These calculated values have been blurred a little, so none is exact

approximate r2SCAN run on HfZrO4, interstitial Zn atom carrying total charge +2, ordered ferroelectric finished: migration barrier (along [1 0 0]) = 1.8 eV
approximate HSE06 run on 4H-SiC, 0 state of Pd interstitial finished: kinetic barrier to long-range diffusion (within the (0 0 1) plane) = 0.7 eV
approximate HSE06 run on Si2N2O in Cmc21, Sn in interstitial configuration in charge state +2, orthorhombic finished: migration barrier (along [0 0 1]) = 1.15 eV
approximate r2SCAN run on TiO2, interstitial Au atoms, q = +3, anatase finished: migration energy (in all three dimensions) = 1.85 eV
approximate r2SCAN run on zinc-blende InP, interstitial Ti [+2], unpaired electrons: 2 finished: long-range migration barrier (in all three dimensions) = 0.89 eV
approximate r2SCAN run on monoclinic HfO2, C_O + V_O complex carrying total charge 0 finished: migration barrier (along [0 1 0]) = 2.84 eV
approximate r2SCAN run on GeO2 in P3121, interstitial Sb diffusion, α-quartz, charge +3 finished: migration barrier (along [0 0 1]) = 0.35 eV
approximate r2SCAN run on hcp Ti, interstitial He finished: kinetic barrier to long-range diffusion (in all three dimensions) = 0.78 eV
approximate HSE06 run on bixbyite Sc2O3, +1 state of Br_i finished: migration barrier (in all three dimensions) = 1.45 eV
approximate HSE06 run on In2O3 in Ia-3, S_int with charge +2, bixbyite finished: migration energy (in all three dimensions) = 1.24 eV
approximate r2SCAN run on CoSi2 in Fm-3m, Pt hopping via vacancies, fluorite-type, on Co's site, paired with a vacancy of Co finished: migration barrier (in all three dimensions) = 2.95 eV
approximate r2SCAN run on SiGe, Na on interstitial sites in charge state +1, ordered zinc-blende finished: migration barrier (in all three dimensions) = 1.15 eV
approximate r2SCAN run on Pt in Fm-3m, N migration by the interstitial mechanism, fcc finished: migration energy (in all three dimensions) = 2.21 eV
approximate r2SCAN run on rock-salt ZrN, Pd_Zr with a neighbouring V_Zr finished: migration enthalpy (in all three dimensions) = 2.8 eV
approximate r2SCAN run on zinc-blende AlAs, Te on As moving with a neighbouring V_As, q = +2 (remark: The guest and the vacancy have formal charges of one sign, so they may repel, and be kept together only by the definition) finished: kinetic barrier to long-range diffusion (in all three dimensions) = 3.28 eV
approximate HSE06 run on wurtzite BeO, 0 state of Fe on interstitial sites, unpaired electrons: 2 finished: rate-limiting migration barrier (within the (0 0 1) plane) = 0.81 eV
approximate r2SCAN run on hexagonal La2O3, Hf_int in charge state +2, unpaired electrons: 2 (remark: The lowest form's or the saddle's largest moves, in the smaller cell and then in HSE06, add up to over 0.8 Å, so HSE06's value is less sure) finished: migration barrier (within the (0 0 1) plane) = 1.99 eV
approximate r2SCAN run on GaP in F-43m, vacancy-mediated Si_Ga (V_Ga partner) [-2], zinc-blende finished: energy barrier for diffusion (excluding formation) (in all three dimensions) = 2.47 eV
approximate HSE06 run on ZrO2, Cl_int^+1, monoclinic (remark: The r2SCAN search in 96 sites also met a path whose top is at only about 1.2 eV) finished: energy barrier for diffusion (excluding formation) (within the (1 0 0) plane) = 2.09 eV
approximate HSE06 run on ZrSiO4 in I41/amd, +1 state of Cl_i, zircon-type finished: diffusion barrier (along [0 0 1]) = 0.01 eV
approximate HSE06 run on AlN in P63mc, interstitial In atoms, q = +1, wurtzite (remark: r2SCAN's barrier changed by +0.47 eV from the smaller supercell to the larger, so it may not be converged in the cell's size) finished: migration barrier (within the (0 0 1) plane) = 0.54 eV
approximate r2SCAN run on In0.5Ga0.5As, with In and Ga in alternate (001) planes (the real alloy is mostly random), Au in interstitial configuration carrying total charge +1 finished: energy barrier for diffusion (excluding formation) (within the (0 0 1) plane) = 0.16 eV
approximate r2SCAN run on YF3, interstitial C [+4], orthorhombic finished: energy barrier for diffusion (excluding formation) (along [0 1 0]) = 2.08 eV
approximate r2SCAN run on WSe2, Mn atom at an interstitial site [+2], bulk 2H, unpaired electrons: 5 finished: migration barrier (within the (0 0 1) plane) = 0.59 eV